Properties predicted by machine learning for materials that may not exist (not simulated directly):

Calculations on Fe2GdCu5S6 (space group No. 12) with ML-r²SCAN yield an effective mass of holes of 1.84 m_0. With ML-r2SCAN+rVV10, we obtain for amorphous Zr60Si35Mo5 oxide (remark: a learned potential made the glass) an elastic modulus of 100 GPa. Calculations on GaN(0001) with a Ti2Pd3 overlayer with ML-r2SCAN with HSE06 band edges (remark: this method failed a lab check) yield an electron injection barrier of 0.58 eV. Calculations on Rb2Cd3InCl9 (space group No. 1) with ML-r2SCAN+rVV10 yield an electron effective mass m* of 0.83 m_0. Calculations on a (001)-oriented Cu2Pd3 surface (space group No. 139) with ML-RPBE yield a H adsorption energy (RPBE) of -0.24 eV. Calculations on C6H6CuN8O4 (space group No. 14) with ML-r2SCAN+rVV10 yield a formation energy per atom of -0.14 eV/atom. Calculations on AgBe6Ba11O24 (space group No. 8) with ML-r2SCAN+rVV10 yield a rigidity modulus of 37.3 GPa. Calculations on a film of Ti3Mg on amorphous Al2O3, with 4.5 interfacial O atoms per nm² with ML-r²SCAN (remark: a learned potential made the glass; this method failed a lab check) yield an effective work function (EWF) of 3.48 eV. With ML-r2SCAN+rVV10 with HSE06 band edges, we obtain for perovskite YScO3(110) with a hexagonal V2AlC(10-10) overlayer (remark: this method failed a lab check) an electron injection barrier of 2.43 eV. With ML-r²SCAN, we obtain for a neutral missing Co atom in MnCoGa (space group No. 62) (Co-rich) a formation enthalpy of 0.91 eV. With ML-r²SCAN, we obtain for a (12-32)-oriented Ca2Ga3BO8 surface (space group No. 146) a surface energy γ of 1.15 J/m^2. With ML-HSE06 + spin-orbit coupling, we obtain for InAs0.9375Sb0.0625/Al0.25Ga0.75As0.125Sb0.875 on In0.625Al0.375As(001) (remark: this method failed a lab check) a band offset VBM(InAs0.9375Sb0.0625) − VBM(Al0.25Ga0.75As0.125Sb0.875) of -0.38 eV. Calculations on Ca2Al (space group No. 62) with ML-r²SCAN yield an ω_p of 2.18 eV. With ML-r²SCAN, we obtain for amorphous Fe0.56Co0.2Ta0.17Mo0.07 alloy (remark: a learned potential made the glass) a ρ of 10.33 g/cm^3. With ML-HSE06, on the structure from r2SCAN+rVV10, we obtain for HfGe3MoW3Se16 (space group P63/m) a high-frequency dielectric constant (HSE06) of 9.8. With ML-r2SCAN+rVV10, we obtain for Ag and In on each other's sites in AgInTe2 (space group I-42d) (charge: 0) an energy required to interchange two atoms on nearby lattice sites of 0.85 eV.